ML-HSE06 gives K2GePu3O12 (R-3m) an estimated band gap of 2.2 eV. ML-r2SCAN predicts that the (110) surface of Cd4Al6O12S (I-43m) has an ionization energy of 6.1 eV. an ML model of the study of adsorption in HSE06+D4 (starting from r²SCAN's structures) predicts that the (011) surface of Ac3PaO7 (Cmcm) has an adsorption energy of O by HSE06+D4 of 1.4 eV. ML-r2SCAN gives Mg$_2$Ca$_4$I$_6$O$_3$ (Ibam, No. 72) an electronic permittivity by r2SCAN of 3.9.